Estimates from a network trained on simulations for possibly hypothetical materials (not first-principles results):

We ran ML-r²SCAN on Mn10Ge3As3 in P-62m and found that its Im(ε) at 633 nm is 19.4.